Estimated by a model fitted to DFT

We ran estimated r2SCAN+rVV10 on Ti5Se4 (100)/SrY2O4 (001) (remark: this method failed a lab check: work of separation) and found that its interfacial work of separation is 1.3 J m-2.
We ran estimated r2SCAN+rVV10 on Mo3B2 (100)/Nb2Se (001) and found that its interfacial work of separation is 2.6 J m-2.
When Ti5Si4 (101)/Ag2BaSnS4 (001) is calculated with estimated r2SCAN+rVV10 (remark: this method failed a lab check: work of separation), the interfacial work of separation is 2.3 J m-2.
We ran estimated r2SCAN+rVV10 on LaZn (111)/Ni3N (0001) and found that its interfacial work of separation is 3.2 J m-2.
We ran estimated r2SCAN+rVV10 on Pa-3 SrN2O6(100) on P4/nmm TmOI(001) and found that its interfacial work of separation is 0.2 J m-2.
When Ni(111) on Sr-ended SrHfO3(101) (orthorhombic perovskite structure) is calculated with estimated r2SCAN+rVV10 (remark: this method failed a lab check: a work of adhesion's change between two substrates), the interfacial work of separation is 1.4 J m-2.
When Ta2Te3 (20-1)/KCuO2 (010) is calculated with estimated r2SCAN+rVV10 (remark: this method failed a lab check: work of separation), the interfacial work of separation is 0.2 J m-2.
When P42/nmc Nb4O5(100) on P4/mmm CuAu(110) is calculated with estimated r2SCAN+rVV10, the interfacial work of separation is 2.7 J m-2.